Surrogate-model predictions for possibly hypothetical materials:

KTaO3/BaSnO3 interface on a (001) SrTiO3 substrate; an ML model of a dielectric-dependent hybrid+SOC (remark: this method failed a lab check); valence-band offset (KTaO3 minus BaSnO3): 0.22 eV
Li3Be8In4AgSe16 [P-1], temperature: 300; ML-r2SCAN+rVV10; directionally averaged lattice thermal conductivity κ_l at room temperature for a monoisotopic composition (Peierls–Boltzmann equation, r2SCAN): 2.44 W/m-K
Zr2Pd/Si(001) stack; ML-DFT-r2SCAN; interface energy per unit area: -0.55 J m⁻²
Cd in Ta at 700 K; ML-DFT-r2SCAN; grain boundary segregation free energy: -0.41 eV
CrFeN6Sr6 [R3]; ML-DFT-r2SCAN; shear modulus: 37.6 GPa
MgO4Ti2 [I41/a], magnesium vacancy diffusion, ion charge: 2, path: the easiest; ML-HSE06 on a learned potential's paths; migration energy ΔE_m: 0.82 eV
interface between a-Be0.6Hf0.4O1.4 and Si; ML-r2SCAN with hybrid band edges (remark: a learned potential made the glass; this method failed a lab check); conduction-band offset (Be0.6Hf0.4O1.4 minus Si): 1.97 eV
Fe5Ge (01-11) surface [P-3m1]; ML-DFT-r2SCAN; vacuum work function: 4.02 eV
a-Al0.64Ti0.19Sr0.17O1.51; ML-r2SCAN+rVV10 (remark: a learned potential made the glass); Young's modulus: 109 GPa
amorphous titanium tantalum sodium oxynitride (Ta/(Ti+Ta+Na) = 0.14, Na/(Ti+Ta+Na) = 0.06, N/(N+O) = 0.69); ML-r2SCAN+rVV10 (remark: a learned potential made the glass); Young's modulus: 154 GPa
Li12MnO7 [Pnma]; ML-r2SCAN+U; predicted band gap E_g: 3.34 eV
Ag(110)/ML SnS2 junction; ML-r2SCAN+rVV10; work per unit area to rigidly separate the interface: 0.93 J m⁻²
Hg5O15Ti4Zr [Cmm2]; ML-DFT-r2SCAN (remark: without LO-TO splitting); highest Γ-point phonon frequency: 789 1/cm
RuAsP [Pmn21], O on P's site; ML-r2SCAN with HSE06 band edges (remark: further charges may be stable); (-/0) level relative to the valence band maximum: 0.74 eV
Na0.5K0.5SbO3/SrTiO3 interface on a (001) SrTiO3 substrate; an ML model of a dielectric-dependent hybrid+SOC (remark: this method failed a lab check); conduction-band offset (SrTiO3 minus K0.5Na0.5SbO3): 2.05 eV
AgCuPtZn [F-43m]; ML-DFT-r2SCAN; plasma frequency ω_p: 7.71 eV
PdGa5 on CdSe(10-10); ML-r2SCAN with HSE06 band edges (remark: this method failed a lab check); Schottky barrier to the conduction band: -0.10 eV
interface between Sc(0001) and LaScO3(001); ML-r2SCAN+rVV10 (remark: this method failed a lab check); work of separation (WoS): 2.13 J m⁻²
Ba2InNpS6 [P1]; ML-r2SCAN and HSE06; static k value: 18.3
amorphous phosphorus magnesium oxynitride (Mg/(P+Mg) = 0.09, N/(N+O) = 0.5); ML-r2SCAN+rVV10 (remark: a learned potential made the glass); energy of formation ΔE_f: -1.55 eV per atom
Al15BN16 [P3m1]; ML-DFT-r2SCAN (remark: without LO-TO splitting); highest Γ-point phonon frequency: 864 1/cm
Co4MnSi3 (017) surface [Amm2]; ML-BEEF-vdW, on RPBE's structures; BEEF-vdW adsorption energy of OH: -0.53 eV
Zn0.625Cd0.375S0.375Te0.625/Zn0.3125Cd0.6875S0.75Te0.25 on InP(001); ML-HSE06+SOC (remark: this method failed a lab check); valence-band offset (Zn0.625Cd0.375S0.375Te0.625 minus Zn0.3125Cd0.6875S0.75Te0.25): 0.49 eV
Pb5TeO4 [I4/m], (001) surface; ML-DFT-r2SCAN; surface energy σ: 0.12 J m⁻²